crystal  symmetry  method  modulus of elasticity in tension [GPa]
hexagonal Mn5ScSi3  #176  ML-r²SCAN  186
rhombohedral RhSm2La5  #166  ML-GGA-PBEsol  34.9